Task: estimate the ML-HSE result for a vacancy on the oxygen sublattice (V_{O}) in monoclinic BiCa2NbO6 (C2/m) (remark: further charges may be stable).
Answer: transition level above valence band (0/-1) 2.82 eV

Task: estimate the ML-r2SCAN with HSE06 band edges result for magnesium replacing phosphorus (Mg_{P}) in orthorhombic P7Rh3 (P212121) (remark: further charges may be stable).
Answer: transition level above valence band (0/-1) 0.01 eV

Task: estimate the ML-r2SCAN+rVV10 with HSE06 band edges result for interstitial H in MgTeS3 (R3c) (remark: further charges may be stable).
Answer: transition level above valence band (0/-1) 1.41 eV

Task: estimate the ML-HSE result for nitrogen replacing selenium (N_{Se}) in triclinic GaSe2 (P1) (remark: further charges may be stable).
Answer: transition level above valence band (0/-1) 0.50 eV

Q: What does ML-HSE give for fluorine replacing oxygen (F_{O}) in rhombohedral MgO3Ti (R-3) (remark: further charges may be stable)?
A: The transition level above valence band (0/-1) is 4.78 eV.

Q: What does ML-r2SCAN+rVV10 with HSE06 band edges give for Al vacancy in CdAl2O4 (I-4) (remark: further charges may be stable)?
A: The transition level above valence band (0/-1) is 2.33 eV.

Q: What does ML-HSE give for nitrogen replacing selenium (N_{Se}) in cubic ordered ZnTe0.125Se0.875 (F-43m) (remark: further charges may be stable)?
A: The transition level above valence band (0/-1) is 0.08 eV.

Task: estimate the ML-DD-RSH-CAM result for Bi on Se's site in YBiSe3 (P21/m) (remark: further charges may be stable).
Answer: transition level above valence band (0/-1) 0.79 eV

Task: estimate the ML-DD-RSH-CAM result for nitrogen replacing selenium (N_{Se}) in triclinic Nb2Se9 (P-1) (remark: further charges may be stable).
Answer: transition level above valence band (0/-1) 1.13 eV

Q: What does ML-r2SCAN with HSE06 band edges give for interstitial O in CaO2 (I41/acd) (remark: further charges may be stable)?
A: The transition level above valence band (0/-1) is 2.03 eV.

Task: estimate the ML-HSE result for potassium replacing barium (K_{Ba}) in trigonal BaFe4O8Sr (P-31m) (remark: further charges may be stable).
Answer: transition level above valence band (0/-1) 0.44 eV

Q: What does ML-DD-RSH-CAM give for the hydrogen interstitial (H_{i}) in monoclinic GeMoO4 (C2/m) (remark: further charges may be stable)?
A: The transition level above valence band (0/-1) is 2.77 eV.

Task: estimate the ML-r2SCAN with HSE06 band edges result for antimony replacing germanium (Sb_{Ge}) in cubic Ge3N4 (Fd-3m) (remark: further charges may be stable).
Answer: transition level above valence band (0/-1) 3.33 eV

Q: What does ML-HSE give for Zr on Sr's site in SrZrO3 (P4mm) (remark: further charges may be stable)?
A: The transition level above valence band (0/-1) is 4.77 eV.

Task: estimate the ML-DD-RSH-CAM result for As on Si's site in SiB3 (Imma) (remark: further charges may be stable).
Answer: transition level above valence band (0/-1) 2.04 eV

Task: estimate the ML-HSE result for aluminum replacing silicon (Al_{Si}) in monoclinic BaKO7Si2Y (P21/c) (remark: further charges may be stable).
Answer: transition level above valence band (0/-1) 0.99 eV

Q: What does ML-HSE give for lithium replacing cesium (Li_{Cs}) in monoclinic BaCsNbS4 (P21/m) (remark: further charges may be stable)?
A: The transition level above valence band (0/-1) is 3.13 eV.

Task: estimate the ML-HSE result for Mg on Ga's site in InGa7N8 (Cm) (remark: further charges may be stable).
Answer: transition level above valence band (0/-1) 0.16 eV

Q: What does ML-r2SCAN with HSE06 band edges give for magnesium replacing aluminum (Mg_{Al}) in tetragonal Al4C2SSe (I-4) (remark: further charges may be stable)?
A: The transition level above valence band (0/-1) is 1.02 eV.

Q: What does ML-HSE give for Zn on Sc's site in ScOCl (Pmmn) (remark: further charges may be stable)?
A: The transition level above valence band (0/-1) is 0.83 eV.

Q: What does ML-HSE give for a vacancy on the niobium sublattice (V_{Nb}) in monoclinic NbO6TeTl (C2/m) (remark: further charges may be stable)?
A: The transition level above valence band (0/-1) is 1.26 eV.

Task: estimate the ML-r2SCAN with HSE06 band edges result for antisite silicon on the nitrogen sublattice (Si_{N}) in monoclinic Ca5N6Si2 (C2/m) (remark: further charges may be stable).
Answer: transition level above valence band (0/-1) 1.72 eV

Task: estimate the ML-r2SCAN+rVV10 with HSE06 band edges result for interstitial Cs in Cs2AgYBr6 (Fm-3m) (remark: further charges may be stable).
Answer: transition level above valence band (0/-1) 3.54 eV

Task: estimate the ML-r2SCAN+rVV10 with HSE06 band edges result for Ag on Cd's site in Ag2CdSiTe4 (I-42m) (remark: further charges may be stable).
Answer: transition level above valence band (0/-1) 0.04 eV